Estimated by a model fitted to DFT

compound & space group & case & functional & remark & result \\
\hline
HfO2 & - & interstitially diffusing W carrying total charge +4, monoclinic & ML-predicted r2SCAN & - & hopping barrier for long-range diffusion 2.67 eV \\
Si & - & defect pair of a vanadium interstitial defect and tin on a lattice site & surrogate HSE06 & - & E_bind ((Sn(Si)–vanadiumᵢ)⁺ formed from Sn(Si)⁰ + vanadiumᵢ⁺, positive if bound) 0.17 eV \\
alpha-quartz SiO2 & P3221 & Ga in place of one Si atom next to an Y atom occupying a Si site & surrogate HSE06 & - & fixed-charge binding energy (q = 0) 1.19 eV \\
TaN & P-6m2 & Cd_N–V_N pair, WC-type & ML-r2SCAN & - & activation energy for migration 4.83 eV \\
h-BN & P63/mmc & Fe on B's site next to interstitial O & surrogate HSE06 & shallow levels aren't counted & position of the +1/0 level above the VBM 0.77 eV \\
4H-SiC & - & Br_Si substitution beside Al in place of one Si atom & ML-HSE06 & shallow levels aren't counted & position of the -1/-2 level above the VBM 2.9 eV \\
zinc-blende InP & - & 1NN complex of a single Cl atom replacing P with the Li_i defect & estimated HSE06 & shallow levels aren't counted & thermodynamic +3/+1 level above the valence band 0.72 eV \\
HfZrO4 & Pc & Hf replacing an O atom paired with La on the Zr site, an ordered alloy & ML-predicted HSE06 & - & energy released by the reaction Hf_O(+6) + La_Zr(0) → Hf_O–La_Zr(+6) 1.22 eV \\
BeO & P63mc & interstitially diffusing Ta with charge +5, wurtzite & ML-predicted r2SCAN & - & migration barrier 3.46 eV \\
wurtzite AlN & P63mc & complex of W on the Al sublattice and the Ti-on-Al substitution at nearest-neighbour separation & surrogate HSE06 & shallow levels aren't counted & distance of the -1/-2 level below the conduction band 0.32 eV \\
alpha-Al2O3 & R-3c & Fe on Al's site next to interstitial H & ML-predicted HSE06 & - & binding energy of the 0 complex 1.23 eV \\
hexagonal GaN & - & nearest-neighbour pair of Si on the N sublattice and one Y atom in place of a host Ga atom & ML-HSE06 & - & equilibrium binding energy at mid-gap -0.2 eV \\
ZnO & P63mc & Co migration by the interstitial mechanism, wurtzite, charge 0 & ML-r2SCAN & - & migration enthalpy 0.48 eV \\
monoclinic ZrO2 & - & one Cl atom in place of a host O atom directly beside K on the Zr sublattice & surrogate HSE06 & shallow levels aren't counted & (+4/+2) level measured from the valence band maximum 0.63 eV \\
fluorite CaF2 & - & F monovacancy as a nearest neighbour of the Sn_Ca substitutional defect & ML-HSE06 & - & reaction energy gain for Sn_Ca(0) + v_F(0) → Sn_Ca–v_F(0) 1.12 eV \\
germanium & - & C on the Ge sublattice and Zn at a site normally held by Ge on neighbouring sites & ML-estimated HSE06 & - & binding energy for all-neutral constituents 0.4 eV \\